Within ML-r2SCAN+rVV10, Ga4Te3 (Pnnm) is found to have a mean electron mass of 0.21 m_e. Within ML-r2SCAN meta-GGA, Sr3Ca3Ag3Sb3P14 (P-3, No. 147) is found to have a mean electron mass of 0.5 m_e. Zn3PtO2(BO3)2 (C2/m, No. 12) was studied in ML-r2SCAN meta-GGA, where its mean electron mass equals 4 m_e. Within ML-r2SCAN meta-GGA, MgCr2PbSe6 (P-1) is found to have a mean electron mass of 1.1 m_e.